Compound & Functional & Remark & Conduction band offset (Ba0.7La0.3O1.15 relative to GaN) [eV] \\
\hline
amorphous Ba0.7La0.3O1.15 on GaN & ML-r²SCAN with hybrid band edges & a learned potential made the glass; this method failed a lab check & 1.0 \\